Calculated results with some random noise added

compound & case & functional & remark & result \\
\hline
monoclinic HfO2 & complex of Mg on the Hf sublattice and Lu occupying one Hf site at nearest-neighbour separation & approximate HSE06 & the host may rearrange around Lu_Hf–Mg_Hf(+1); the host may rearrange around Lu_Hf–Mg_Hf(0) & energy of the +1/0 transition above the valence band top 0.56 eV \\
α-quartz SiO2 & Si vacancy & approximate HSE06 & v_Si(-3) may not be converged; v_Si(-4) may not be converged & -3/-4 charge-state transition energy above the VBM 5.68 eV \\
c-Si & Au on Si's site next to C on Si's site & approximate HSE06 & - & binding energy (positive if they attract) (Au_Si(+1) + C_Si(0) → Au_Si–C_Si(+1)) 0.1 eV \\
β-Si3N4 & C on N's site next to Hf on Si's site & approximate HSE06 & - & binding energy of the +1 complex -0.85 eV \\